Estimated by a model fitted to DFT

At the estimated r²SCAN+rVV10 level, the interface between Ga (010) and zinc blende-type SiC (110) (remark: this method failed its lab check) shows a work of separation of 2.6 J m⁻².
According to estimated r²SCAN+rVV10, trigonal Ag2F (01-11) grown on cubic AlSb (110) (remark: this method failed a lab check: work of separation) has a work of separation of 1.8 J m⁻².